Machine-learning estimates, not calculations

{"formula": "4H-silicon carbide", "case": "pair made of substitutional In on the C site and substitutional Pd on the C site", "xc": "ML-HSE06", "remark": "shallow levels aren't counted", "(1+/0) defect level above the top of the valence band [eV]": 1.34}
{"formula": "low quartz (silica)", "case": "pair made of substitutional Cu on the Si site and substitutional F on the O site", "xc": "surrogate HSE06", "remark": "shallow levels aren't counted", "(0/1−) defect level above the top of the valence band [eV]": 2.19}
{"formula": "HfO2", "sg": "Pca21", "case": "Na on Hf's site next to S on O's site", "xc": "surrogate HSE06", "remark": "shallow levels aren't counted", "(5+/3+) defect level above the top of the valence band [eV]": 1.16}
{"formula": "fluorite ceria", "case": "pair made of substitutional Al on the Ce site and substitutional Nb on the Ce site", "xc": "ML-HSE06", "remark": "shallow levels aren't counted", "(1−/2−) defect level above the top of the valence band [eV]": 3.44}
{"formula": "carbon", "sg": "Fd-3m", "case": "B–vacancy pair", "xc": "ML-predicted HSE06", "remark": "shallow levels aren't counted", "(1−/2−) defect level above the top of the valence band [eV]": 3.28}
{"formula": "w-aluminum nitride", "case": "pair made of substitutional Na on the Al site and interstitial H", "xc": "surrogate HSE06", "remark": "shallow levels aren't counted", "(0/1−) defect level above the top of the valence band [eV]": 1.16}
{"formula": "IGZO", "sg": "P2/m", "case": "pair made of substitutional Sc on the Zn site and substitutional Si on the O site, an ordered alloy", "xc": "ML-HSE06", "remark": "shallow levels aren't counted", "(5+/3+) defect level above the top of the valence band [eV]": 1.09}
{"formula": "hexagonal lanthanum oxide", "sg": "P-3m1", "case": "pair made of substitutional C on the O site and substitutional Sr on the La site", "xc": "ML-predicted HSE06", "remark": "shallow levels aren't counted", "(1−/2−) defect level above the top of the valence band [eV]": 3.35}
{"formula": "alpha-alumina", "sg": "R-3c", "case": "pair made of substitutional Sn on the Al site and interstitial vanadium", "xc": "estimated HSE06", "remark": "shallow levels aren't counted", "(4+/3+) defect level above the top of the valence band [eV]": 1.77}
{"formula": "h-BN", "sg": "P63/mmc", "case": "B on N's site next to Ge on B's site", "xc": "ML-HSE06", "remark": "shallow levels aren't counted", "(1−/3−) defect level above the top of the valence band [eV]": 5.39}
{"formula": "tetragonal tin monoxide", "case": "pair made of substitutional S on the O site and substitutional S on the O site", "xc": "estimated HSE06", "remark": "shallow levels aren't counted", "(1+/0) defect level above the top of the valence band [eV]": 0.16}
{"formula": "bixbyite indium oxide", "sg": "Ia-3", "case": "pair made of substitutional Ca on the In site and the In vacancy", "xc": "surrogate HSE06", "remark": "shallow levels aren't counted", "(1+/0) defect level above the top of the valence band [eV]": 0.98}
{"formula": "HfZrO4", "sg": "Pc", "case": "C on Zr's site next to Ca on Zr's site, an ordered alloy", "xc": "surrogate HSE06", "remark": "shallow levels aren't counted", "(4−/6−) defect level above the top of the valence band [eV]": 5.22}
{"formula": "diamond cubic silicon", "sg": "Fd-3m", "case": "pair made of interstitial Cu and interstitial H", "xc": "estimated HSE06", "remark": "shallow levels aren't counted", "(2+/0) defect level above the top of the valence band [eV]": 0.04}
{"formula": "zircon-type hafnium silicate", "case": "pair made of substitutional Ga on the Si site and substitutional N on the O site", "xc": "ML-HSE06", "remark": "shallow levels aren't counted", "(1−/2−) defect level above the top of the valence band [eV]": 3.45}
{"formula": "diamond-cubic germanium", "case": "pair made of Mo at a substitutional site and interstitial C", "xc": "ML-estimated HSE06", "remark": "shallow levels aren't counted", "(1+/0) defect level above the top of the valence band [eV]": 0.24}
{"formula": "MgO", "sg": "Fm-3m", "case": "In on Mg's site next to interstitial Be", "xc": "ML-predicted HSE06", "remark": "shallow levels aren't counted", "(3+/1+) defect level above the top of the valence band [eV]": 4.66}
{"formula": "β-silicon nitride", "case": "pair made of substitutional B on the Si site and the Si vacancy", "xc": "estimated HSE06", "remark": "shallow levels aren't counted", "(1−/2−) defect level above the top of the valence band [eV]": 1.78}
{"formula": "wurtzite beryllium oxide", "sg": "P6_3mc", "case": "pair made of substitutional Si on the Be site and interstitial H", "xc": "ML-predicted HSE06", "remark": "shallow levels aren't counted", "(1−/3−) defect level above the top of the valence band [eV]": 8.83}
{"formula": "zinc-blende Si0.5Ge0.5", "case": "pair made of substitutional Ni on the Si site and interstitial O, an ordered alloy", "xc": "ML-predicted HSE06", "remark": "shallow levels aren't counted", "(0/1−) defect level above the top of the valence band [eV]": 0.47}
{"formula": "monoclinic zirconia", "sg": "P2_1/c", "case": "pair made of interstitial Cl and a native Zr interstitial", "xc": "ML-estimated HSE06", "remark": "shallow levels aren't counted", "(1+/0) defect level above the top of the valence band [eV]": 4.45}
{"formula": "zincite (zinc oxide)", "case": "pair made of substitutional C on the O site and interstitial Li", "xc": "surrogate HSE06", "remark": "shallow levels aren't counted", "(3+/1+) defect level above the top of the valence band [eV]": 0.4}
{"formula": "rutile titanium dioxide", "sg": "P4_2/mnm", "case": "pair made of substitutional B on the Ti site and interstitial Be", "xc": "ML-estimated HSE06", "remark": "shallow levels aren't counted", "(2+/1+) defect level above the top of the valence band [eV]": 0.46}
{"formula": "2H-tungsten diselenide", "sg": "P6_3/mmc", "case": "pair made of substitutional Re on the W site and interstitial Cu", "xc": "surrogate HSE06", "remark": "shallow levels aren't counted", "(2+/1+) defect level above the top of the valence band [eV]": 0.62}
{"formula": "zinc-blende gallium arsenide", "case": "pair made of substitutional F on the As site and substitutional Te on the As site", "xc": "ML-HSE06", "remark": "shallow levels aren't counted", "(1+/1−) defect level above the top of the valence band [eV]": 1.03}
{"formula": "wurtzite gallium nitride", "sg": "P6_3mc", "case": "pair made of substitutional Ba on the Ga site and the Ga vacancy", "xc": "ML-estimated HSE06", "remark": "shallow levels aren't counted", "(0/1−) defect level above the top of the valence band [eV]": 1.75}
{"formula": "2H-tungsten disulfide", "case": "pair made of substitutional Ga on the W site and substitutional Sn on the W site", "xc": "estimated HSE06", "remark": "shallow levels aren't counted", "(1−/2−) defect level above the top of the valence band [eV]": 0.52}
{"formula": "zircon (ZrSiO4)", "case": "pair made of substitutional Mg on the Si site and the O vacancy", "xc": "estimated HSE06", "remark": "shallow levels aren't counted", "(0/2−) defect level above the top of the valence band [eV]": 4.5}
{"formula": "CuAu-I ordered In0.5Ga0.5As", "case": "pair made of substitutional Si on the In site and interstitial N, an ordered alloy", "xc": "surrogate HSE06", "remark": "shallow levels aren't counted", "(1+/0) defect level above the top of the valence band [eV]": 0.07}
{"formula": "tetragonal SrTiO3", "sg": "I4/mcm", "case": "La on Sr's site next to interstitial Cu", "xc": "surrogate HSE06", "remark": "shallow levels aren't counted", "(3+/2+) defect level above the top of the valence band [eV]": 1.55}
{"formula": "sinoite (disilicon dinitride oxide)", "case": "pair made of substitutional Ga on the O site and the O vacancy", "xc": "ML-estimated HSE06", "remark": "shallow levels aren't counted", "(4+/3+) defect level above the top of the valence band [eV]": 0.11}
{"formula": "beta-gallium oxide", "case": "pair made of substitutional Sn on the Ga site and interstitial Be", "xc": "ML-predicted HSE06", "remark": "shallow levels aren't counted", "(3+/1+) defect level above the top of the valence band [eV]": 3.55}